Calculated results with some random noise added

{"formula": "monoclinic ZrO2", "sg": "P2_1/c", "case": "N_O-Nb_Zr", "xc": "approximate HSE06 hybrid DFT", "remark": "N_O–Nb_Zr(+6) may not be converged; N_O–Nb_Zr(+5) may not be converged", "transition level (6+/5+) above Ev [eV]": 0.95}
{"formula": "HfZrO4", "sg": "Pc", "case": "Ti_Hf-Y_Zr, compositionally ordered alloy", "xc": "approximate HSE06 hybrid DFT", "double acceptor level (-/2-) above Ev [eV]": 3.78}
{"formula": "baddeleyite-type HfO2", "case": "Sc_Hf-Vac_O", "xc": "approximate HSE06 hybrid DFT", "double acceptor level (-/2-) above Ev [eV]": 5.36}